Output of a DFT surrogate (not first-principles results):

ML-HSE06 + SOC predicts that In0.1875Al0.25Ga0.5625As/InP on AlP0.8125Sb0.1875(001) (remark: this method failed a lab check) has a valence band discontinuity ΔEv (positive if higher in the first layer) of 0.25 eV. ML-r2SCAN+rVV10 with HSE06 band edges predicts that H(Te) in orthorhombic B2 Te5 in Cmc21, #36 (growth conditions giving the lowest defect formation energy) (remark: further charges may be stable) has a ΔHf (EF = E_VBM + Eg/2) of 1.59 eV.